Sr2Sn2Bi in P1 was studied in ML-hybrid DFT (HSE06), where its predicted electronic band gap equals 0.00 eV. gadolinium titanium niobate (GdTiNbO6) in Pnc2 was studied in ML-hybrid DFT (HSE06), where its predicted electronic band gap equals 4.88 eV. Nd5FeRe3O16 in P-1 was studied in ML-hybrid DFT (HSE06) (remark: 4f levels left out), where its predicted electronic band gap equals 1.14 eV. Within ML-hybrid DFT (HSE06), TlEr2Cu3S5 in Cmcm (remark: 4f levels left out) is found to have a predicted electronic band gap of 2.35 eV. ordered SnSe0.5S1.5 in Pm was studied in ML-hybrid DFT (HSE06), where its predicted electronic band gap equals 1.72 eV. Within ML-hybrid DFT (HSE06), Ba3PbCl8 in Pm is found to have a predicted electronic band gap of 5.33 eV. Tl3CaCdTa3O14 in C2/c was studied in ML-hybrid DFT (HSE06), where its predicted electronic band gap equals 2.40 eV. Within ML-hybrid DFT (HSE06), K4In2B5As9S3 in P-1 is found to have a predicted electronic band gap of 2.17 eV. Within ML-hybrid DFT (HSE06), W30H20Cd3N14S12 in Pma2 is found to have a predicted electronic band gap of 0.73 eV. Na10Ta3Cr2Ge10O35 in Pbcn was studied in ML-hybrid DFT (HSE06), where its predicted electronic band gap equals 2.29 eV. Sc(OH)2F in P2_1 was studied in ML-HSE06+D3, where its predicted electronic band gap equals 6.54 eV. LiSrYS3 in C2/m was studied in ML-G0W0 with spin-orbit coupling, where its predicted electronic band gap equals 3.29 eV. potassium tetraselenoantimonate (K3SbSe4) in I-43m was studied in ML-hybrid DFT (HSE06), where its predicted electronic band gap equals 2.34 eV. Within ML-DD-r²SCANH with spin-orbit coupling, BaAs2 in P21/c is found to have a predicted electronic band gap of 0.97 eV. BeIn2SnN4 in I-42m was studied in ML-hybrid DFT (HSE06), where its predicted electronic band gap equals 1.40 eV. Nb8AlCu3 in P-1 was studied in ML-hybrid DFT (HSE06), where its predicted electronic band gap equals 0.00 eV. (NOF2)(BF4) in P-1 was studied in ML-hybrid DFT (HSE06), where its predicted electronic band gap equals 5.38 eV. Within ML-hybrid DFT (HSE06), K7Rb7C4O16 in C2/m is found to have a predicted electronic band gap of 4.18 eV. Within ML-GW (G₀W₀@r²SCAN), CdSb2O6 in P321 is found to have a predicted electronic band gap of 3.30 eV. Sr2Be3N3F in Cmce was studied in ML-hybrid DFT (HSE06), where its predicted electronic band gap equals 3.32 eV. Within ML-hybrid DFT (HSE06), NaSrLaI6 in P-31c is found to have a predicted electronic band gap of 4.27 eV. Within ML-hybrid DFT (HSE06), NH4SbCl6 in C2/c is found to have a predicted electronic band gap of 3.33 eV. RbKPdTeO5 in P-1 was studied in ML-G0W0 with spin-orbit coupling, where its predicted electronic band gap equals 4.35 eV. Within ML-hybrid DFT (HSE06), rubidium tetrabromopalladate(II) (Rb2PdBr4) in P4/mmm is found to have a predicted electronic band gap of 2.71 eV. Be4Si4SbAs7 in P6_3/mmc was studied in ML-GW (G₀W₀@r²SCAN), where its predicted electronic band gap equals 1.37 eV. V2NiSe6 in C2/m was studied in ML-hybrid DFT (HSE06), where its predicted electronic band gap equals 0.00 eV. Within ML-hybrid DFT (HSE06), TlBaIO6 in P312 is found to have a predicted electronic band gap of 3.33 eV. Within ML-hybrid DFT (HSE06), SrLi2SO in P61 is found to have a predicted electronic band gap of 4.59 eV. Within ML-hybrid DFT (HSE06), Li6Er(BO3)3 in P2_1/c (remark: 4f levels left out) is found to have a predicted electronic band gap of 6.70 eV. Within ML-GW (G₀W₀@r²SCAN), Sm3InS6 in Cmc2_1 (remark: 4f levels left out) is found to have a predicted electronic band gap of 3.38 eV. Within ML-hybrid DFT (HSE06), Cu2ZnWTe4 in P-42m is found to have a predicted electronic band gap of 0.82 eV. BaIr2AlP in I4mm was studied in ML-hybrid DFT (HSE06), where its predicted electronic band gap equals 0.00 eV.